Machine-learning estimates, not calculations

At the ML-predicted HSE06 level, a nearest-neighbor C$_{\mathrm{O}}$–Mo$_{\mathrm{Ga}}$ pair in beta-Ga$_{2}$O$_{3}$ [No. 12] (remark: shallow levels aren't counted) shows a (2+/3+) CTL below the CBM of 2.42 eV.